Approximate values from a learned model for real and hypothetical materials

Compound & Space group & Case & Method & Remark & Result \\
\hline
LiGa(SO4)2 & C2/m & - & ML-r2SCAN & - & hole mass 2.36 m_e \\
ZnBeSr2O4 & P-3m1 & - & ML-HSE06 & - & static permittivity 11.2 \\
MoSnS3 & P21/c & neutral sulfur monovacancy, S-rich conditions & ML-HSE06+D3 & - & defect formation energy 2.39 eV \\
PbTiO3/KTa0.25Nb0.75O3 heterojunction (substrate: LaScO3(001)) & - & - & an ML model of a dielectric-dependent hybrid + SOC & this method failed a lab check & hole barrier from the first layer into the second 0.89 eV \\